compound  symmetry  functional  remark  result
junction between BaSnO3 and KTaO3 (substrate: KTa0.5Sb0.5O3(001))  -  an ML model of a dielectric-dependent hybrid + SOC  this method failed a lab check  conduction band offset ΔEc (positive if lower in BaSnO3) 0.4 eV
rhombohedral Cd2TeS  R3m, No. 160  ML-r2SCAN and r2SCAN+rVV10  -  static relative permittivity 10
tetragonal GeO2(110) on tetragonal TeO2(100)  -  ML-r2SCAN+rVV10 with HSE06 band edges  -  valence band offset ΔEv (positive if lower in TeO2) -2.0 eV
junction between GaAs1−xPx (x = 0.25) and In0.125Al0.5625Ga0.3125As0.125Sb0.875 (substrate: GaAs(001))  -  ML-HSE06 + SOC  this method failed a lab check  conduction band offset ΔEc (positive if lower in GaAs0.75P0.25) 0.0 eV